Surrogate-model predictions

surrogate r2SCAN+rVV10 predicts that fcc Co (100) deposited on MgWO$_4$ (110) (remark: this method failed a lab check: work of separation) has a work of separation of 1.01 J/m².